1. Ca$_{5}$MgGa$_{4}$P$_{12}$Rh$_{20}$ (I-4m2): ML-r2SCAN Poisson ratio 0.31
2. AuPdZnAl (P4mm): ML-r2SCAN Poisson ratio 0.39
3. Ti2CuNbO6 (Fm-3m): ML-r2SCAN Poisson ratio 0.37
4. Sc$_{4}$Te$_{2}$S (Cmmm): ML-r2SCAN Poisson ratio 0.27
5. MnCr$_{2}$Au$_{4}$ (R-3m): ML-r²SCAN+rVV10 Poisson ratio 0.38
6. Mn$_{2}$Sn (Fm-3m): ML-r2SCAN Poisson ratio 0.26
7. C$_{18}$H$_{18}$S$_{4}$ (P2$_{1}$/c): ML-r²SCAN+rVV10 Poisson ratio 0.30
8. Nb$_{4}$ScGe$_{7}$ (I-4m2): ML-r2SCAN Poisson ratio 0.22